| formula | space group | system | method | remark | result |
|---|---|---|---|---|---|
| monolayer HfS2 on MoSi2(110) | - | - | ML-r2SCAN+rVV10 | - | unrelaxed W_sep 0.8 J m-2 |
| Ga8 Ir5 La3 Pd3 | #71 | - | ML-r²SCAN | - | ω_p 3.1 eV |
| Cd2 Cu1 Pd7 Sb2 | #139 | - | ML-r²SCAN | - | estimated electronic band gap 0.0 eV |
| Au1 K1 Se4 | #15 | - | ML-r2SCAN+rVV10 | - | effective hole mass 1.2 m₀ |
| F6 Mg2 Zn1 | #115 | F monovacancy (V_F) | ML-DD-RSH-CAM | further charges may be stable | E(0/1−) - E_VBM 9.3 eV |
| Fm-3m cesium hexafluorogermanate (111)/P63mc cadmium bromide (0001) heterojunction | - | - | ML-r2SCAN+rVV10 with HSE06 band edges | - | VBO (Cs2GeF6 relative to CdBr2) -1.8 eV |
| Cs1 Hf1 Li1 S3 | #11 | - | ML-r²SCAN | - | r2SCAN-calculated ε_inf 4.8 |
| amorphous silicon phosphorus boron oxide (P/(Si+P+B) = 0.12, B/(Si+P+B) = 0.09) | - | - | ML-r2SCAN+rVV10 | a learned potential made the glass | density 2.2 g/cm^3 |